Task: estimate the ML-r2SCAN+rVV10 with HSE06 band edges result for cubic Ag2O (110) covered by cubic YPd3 (111) (remark: this method failed a lab check).
Answer: Schottky barrier height for electrons 0.01 eV

Task: estimate the ML-DFT (r2SCAN) result for a crystalline Zr3ScC4 gate electrode on ZrO2, with 4.5 interfacial O atoms per nm² (remark: a learned potential made the glass; this method failed a lab check).
Answer: Φm,eff 3.58 eV

Task: estimate the ML-DFT (r2SCAN) result for Zn2TeO5 (C2/c, monoclinic).
Answer: electron effective mass m* 0.29 m0

Q: What does ML-r2SCAN+rVV10 give for a-Na0.61Si0.39Ox (remark: a learned potential made the glass)?
A: The E is 48.3 GPa.

Task: estimate the ML-r2SCAN+rVV10 result for KGaTe4 (C2/c, monoclinic).
Answer: hole effective mass mp* 0.65 m0

Task: estimate the ML model of a dielectric-dependent hybrid + SOC result for β-Al1.25In0.25Ga0.5O3/β-(AlxGa1−x)2O3 (x = 0.375) on a (−201) β-Al0.25In0.25Ga1.5O3 substrate (remark: this method failed a lab check).
Answer: ΔEc (β-Al0.75Ga1.25O3 relative to β-Al1.25In0.25Ga0.5O3) -0.23 eV

Task: estimate the ML-DFT (r2SCAN) result for RbYSiO4 (P21/m) (at 300 K).
Answer: κL (isotopically pure) 2.72 W/(m·K)

Task: estimate the ML-r2SCAN with HSE06 band edges result for the Zr5Ge3–β-Ga2O3 (001) interface (remark: this method failed a lab check).
Answer: Schottky barrier height for electrons -0.03 eV